Values estimated by a neural network for materials that may not exist

Crystal & Space group & System & Theory & Remark & Result \\
\hline
AlSiSe & R-3m & (0001) surface & ML-BEEF-vdW, on RPBE's structures & - & adsorption energy of H by BEEF-vdW 1.81 eV \\
Bi$_{12}$RuO$_{20}$ & I23, cubic & Br substitutional on O, optimal growth conditions for forming the defect & ML-r²SCAN with HSE06 band edges & further charges may be stable & formation energy with Fermi level in mid gap 1.82 eV \\
amorphous W61B34Hf5 & - & - & ML-r2SCAN & a learned potential made the glass & formation energy 0.03 eV/atom \\
NiSr$_{7}$W$_{12}$O$_{48}$ & P1, triclinic & - & ML-PBE0 & - & predicted band gap 3.64 eV \\
Sm$_{2}$Ti$_{2}$O$_{5}$S$_{2}$ & I4/mmm, tetragonal & Zn substitutional on Ti & ML-HSE06 & further charges may be stable; 4f levels left out & transition level above valence band (0/-1) 0.00 eV \\
Fe$_{6}$C$_{2}$O$_{2}$Zr & C2/m, monoclinic & - & ML-PBEsol & - & phonon-limited resistivity at 300 K 90 μΩ cm \\
TiTaP$_{2}$ & I4$_{1}$/amd, tetragonal & - & ML-r2SCAN & - & energy of formation -0.97 eV/atom \\
K3NbTeS3 & Pm & (001) surface & ML-r2SCAN & - & ionization energy 4.74 eV \\
Nb3AtBr7 & P3m1 & - & ML-HSE06 & - & predicted band gap 1.02 eV \\
cubic CaS(100) covered by AlB2-type ThNi$_{2}$(10$\bar{1}$1) & - & - & ML-r²SCAN+rVV10 & this method failed a lab check & work of separation 1.05 J/m² \\
crystalline W$_{3}$VN$_{4}$ gate electrode on amorphous ZrO$_{2}$ & - & - & ML-r2SCAN & a learned potential made the glass & unrelaxed work of separation 2.49 J/m² \\
amorphous Ge72S8Te17Se3 & - & - & ML-r²SCAN+rVV10 & a learned potential made the glass & Young's modulus 51.4 GPa \\